{"compound": "iron oxide (Fe11O16)", "space_group": "P2/m", "method": "ML-r²SCAN+U", "effective mass of electrons [mₑ]": 4}
{"compound": "Au4SiSe4", "space_group": "Pban", "method": "ML-r²SCAN+rVV10", "effective mass of electrons [mₑ]": 0.4}
{"compound": "tin titanium oxide (Sn5Ti7O24)", "space_group": "Pc", "method": "ML-DFT (r2SCAN)", "effective mass of electrons [mₑ]": 2.3}
{"compound": "strontium lanthanum iridium oxide (SrLa2IrO6)", "space_group": "P2_1/c", "method": "ML-DFT (r2SCAN)", "effective mass of electrons [mₑ]": 12}
{"compound": "Mn11As4Te5", "space_group": "P-1", "method": "ML-r²SCAN+rVV10", "effective mass of electrons [mₑ]": 1.9}
{"compound": "N4C", "space_group": "Cm", "method": "ML-r²SCAN, without spin-orbit coupling, over all directions", "effective mass of electrons [mₑ]": 4}
{"compound": "barium iridium hydride (Ba2IrH5)", "space_group": "I4mm", "method": "ML-DFT (r2SCAN)", "effective mass of electrons [mₑ]": 0.8}
{"compound": "cesium silver chloride (Cs2AgCl7)", "space_group": "I4/mmm", "method": "ML-r²SCAN+rVV10", "effective mass of electrons [mₑ]": 0.5}
{"compound": "Ag2Co2In(PO4)3", "space_group": "C2/c", "method": "ML-r²SCAN+U", "effective mass of electrons [mₑ]": 0.5}
{"compound": "Mg2Hg2TeS3", "space_group": "P3_221", "method": "ML-DFT (r2SCAN)", "effective mass of electrons [mₑ]": 0.3}
{"compound": "lithium osmium oxide (Li5OsO5)", "space_group": "C2/m", "method": "ML-HSE06 with spin-orbit coupling where it matters, over all directions", "effective mass of electrons [mₑ]": 2.1}
{"compound": "MnRuC2Se5", "space_group": "Pnma", "method": "ML-r²SCAN+rVV10", "effective mass of electrons [mₑ]": 2.0}
{"compound": "C12H14N4O6Zn", "space_group": "P-1", "method": "ML-r²SCAN+rVV10", "effective mass of electrons [mₑ]": 7}
{"compound": "C7H10N2O2", "space_group": "P-1", "method": "ML-r²SCAN+rVV10", "effective mass of electrons [mₑ]": 6}
{"compound": "francium sodium molybdenum fluoride (Fr2NaMo3F12)", "space_group": "R-3m", "method": "ML-r²SCAN+U", "effective mass of electrons [mₑ]": 0.9}
{"compound": "cesium thallium osmium oxide (Cs2Tl3OsO6)", "space_group": "C2/m", "method": "ML-DFT (r2SCAN)", "effective mass of electrons [mₑ]": 1.3}
{"compound": "nickel zirconium tin oxide (NiZrSnO6)", "space_group": "P2_12_12", "method": "ML-r²SCAN+U", "effective mass of electrons [mₑ]": 2.2}
{"compound": "LuHO", "space_group": "F-43m", "method": "ML-DFT (r2SCAN)", "effective mass of electrons [mₑ]": 0.7}
{"compound": "Ca4Sb2O", "space_group": "Fddd", "method": "ML-r²SCAN+rVV10", "effective mass of electrons [mₑ]": 0.3}
{"compound": "copper magnesium sulfide (Cu2MgS2)", "space_group": "P-3m1", "method": "ML-DFT (r2SCAN)", "effective mass of electrons [mₑ]": 0.21}
{"compound": "PdC10N2H8F2Cl2", "space_group": "P-1", "method": "ML-r²SCAN+rVV10", "effective mass of electrons [mₑ]": 7}
{"compound": "La2Mg3In4Se6S6", "space_group": "P-1", "method": "ML-DFT (r2SCAN)", "effective mass of electrons [mₑ]": 0.4}
{"compound": "Zn3Te2S", "space_group": "P2_1", "method": "ML-DFT (r2SCAN)", "effective mass of electrons [mₑ]": 0.16}
{"compound": "C5H4ClNO", "space_group": "Fdd2", "method": "ML-r²SCAN+rVV10", "effective mass of electrons [mₑ]": 5}
{"compound": "barium silver plutonium sulfide (BaAgPuS3)", "space_group": "Cmcm", "method": "ML-r²SCAN+rVV10", "effective mass of electrons [mₑ]": 6}
{"compound": "Na3EuPaPbF15", "space_group": "P-1", "method": "ML-DFT (r2SCAN)", "effective mass of electrons [mₑ]": 37}
{"compound": "C4H8N2O3", "space_group": "P2_1/c", "method": "ML-r²SCAN+rVV10", "effective mass of electrons [mₑ]": 6}
{"compound": "BaSr2CaSe4", "space_group": "I-42m", "method": "ML-r²SCAN+rVV10", "effective mass of electrons [mₑ]": 0.5}
{"compound": "LiMo3O6(PO4)2", "space_group": "P2", "method": "ML-r²SCAN+U", "effective mass of electrons [mₑ]": 5}
{"compound": "calcium magnesium zinc arsenide (Ca3Mg15ZnAs14)", "space_group": "P2_1", "system": "carriers: both", "method": "ML-HSE06 with spin-orbit coupling where it matters, over all directions", "effective mass of electrons [mₑ]": 0.6}
{"compound": "BaPo8O14", "space_group": "Pbam", "method": "ML-DFT (r2SCAN)", "effective mass of electrons [mₑ]": 0.8}
{"compound": "sodium bismuth fluoride (NaBi2F12)", "space_group": "P2_13", "method": "ML-r²SCAN+rVV10", "effective mass of electrons [mₑ]": 10}